# Neural-network predictions for possibly hypothetical materials (not first-principles results)

| compound | space group | case | functional | workfunction [eV] |
|---|---|---|---|---|
| (10-12) Ta2Mn3Os surface | No. 194 | - | ML-r²SCAN | 4.1 |
| Ba3Sr6InSi2SnPd | P1 | (-111) surface | ML-r²SCAN | 2.4 |
| (10-1) Ge2Ta13 surface | No. 2 | - | ML-r²SCAN | 3.9 |
| (10-11) Y3Ir2 surface | No. 148 | - | ML-r²SCAN | 3.2 |
| Ti2RuBi | P4/nmm | (101) surface | ML-r²SCAN | 4.1 |
| (010) TiPd5Al4 surface | No. 65 | - | ML-r²SCAN | 4.7 |
| CeRu2P2 | I4/mmm | (001) surface | ML-r²SCAN | 2.2 |
| CsLuAu2Sn2 | P-3m1 | (0001) surface | ML-r²SCAN | 1.3 |
| (10-11) Li5Ge4 surface | No. 164 | - | ML-r²SCAN | 3.3 |
| (01-15) Mg2Ga3Si3 surface | No. 166 | - | ML-r²SCAN | 4.1 |
| (121) Pd3C surface | No. 62 | - | ML-r²SCAN | 5.0 |
| (121) La8Ge5S surface | No. 82 | - | ML-r2SCAN+rVV10 | 2.9 |
| Ba2Ga7Sn | R3m | (10-17) surface | ML-r²SCAN | 3.4 |
| (201) Zr3ZnIn2 surface | No. 123 | - | ML-r²SCAN | 4.0 |
| SrTi11 | I41/amd | (110) surface | ML-r²SCAN | 3.1 |
| (112) La3Bi2Te surface | No. 71 | - | ML-r2SCAN+rVV10 | 3.2 |